These calculated values have been blurred a little, so none is exact

With approximate HSE06, we obtain for the H_i-O_i complex in HfZrO4 in Pc (an ordered alloy) a defect-pair binding energy for H_i(+1) + O_i(+1) → H_i–O_i(+2) of -0.73 eV.
Calculations on a complex of a B atom occupying a Si site and Zr substituting for Si in alpha-quartz SiO2 in P3221 with approximate HSE06 yield a binding energy for E_F pinned at mid-gap of 0.31 eV.
With approximate HSE06, we obtain for the Se_Si substitutional defect in the first coordination shell of a single Ni interstitial in diamond cubic Si in Fd-3m a reaction energy gain for Se_Si(0) + Ni_i(0) → Se_Si–Ni_i(0) of -0.18 eV.
Calculations on N on C's site next to interstitial O in 4H-SiC with approximate HSE06 yield a complex binding energy with E_F at mid-gap of 0.11 eV.
With approximate HSE06, we obtain for S replacing an As atom next to a Ga vacancy in zinc-blende GaAs (remark: v_Ga can rearrange into a lower defect) a binding energy with pair and constituents neutral of 2.35 eV.
Calculations on the N_O-H_i complex in orthorhombic Si2N2O with approximate HSE06 yield a pair binding energy (N_O(-1) + H_i(+1) → N_O–H_i(0)) of 3.31 eV.
Calculations on a vacancy of O next to a vacancy of O in c-In2O3 with approximate HSE06 yield a binding energy (positive if they attract) (between neutral defects) of 1.16 eV.
With approximate HSE06, we obtain for a complex of the V_Si defect and a single O interstitial at nearest-neighbour separation in β-Si3N4 (remark: v_Si–O_i can rearrange into a lower defect; v_Si can rearrange into a lower defect) a binding energy associated with v_Si(-2) + O_i(-1) → v_Si–O_i(-3) of 1.19 eV.
With approximate HSE06, we obtain for Sn substituting for Ge as a nearest neighbour of As substituting for Ge in germanium a binding energy when E_F lies at the valence band's top of 0.43 eV.
Calculations on Mg on Hf's site next to Zr on Hf's site in HfO2 in Pca21 with approximate HSE06 (remark: the host may rearrange around Mg_Hf–Zr_Hf(+1); the host may rearrange around Mg_Hf(+1)) yield a binding energy (positive if they attract) (Mg_Hf(+1) + Zr_Hf(0) → Mg_Hf–Zr_Hf(+1)) of 0.76 eV.
Calculations on the Si_Al-Y_Al complex in wurtzite AlN with approximate HSE06 yield a binding energy (positive if they attract) (Fermi level at the conduction band's bottom) of 0.27 eV.
With approximate HSE06, we obtain for P on N's site next to interstitial N in wurtzite GaN a complex binding energy with E_F at mid-gap of 0.36 eV.